Formula & Symmetry & Functional & Remark & Result \\
\hline
TlBa on an amorphous ZrO$_{2}$ substrate & - & ML-r2SCAN meta-GGA & a learned potential made the glass & rigid work of separation 2.13 J/m² \\
rhombohedral Ca$_{3}$SbP & R3c, #161 & ML-r²SCAN+rVV10 & without LO-TO splitting & highest phonon wavenumber at q = 0 (without LO–TO splitting) 289 1/cm \\
P6$_{3}$/m Si$_{3}$N$_{4}$(10$\bar{1}$0) covered by Pm$\bar{3}$m Ti$_{3}$InN(111) & - & ML-r²SCAN+rVV10 & this method failed a lab check & work of separation 3.57 J/m² \\
AgAlSiO4 & P-1 & ML-r2SCAN meta-GGA & - & bulk modulus B$_{0}$ 74 GPa \\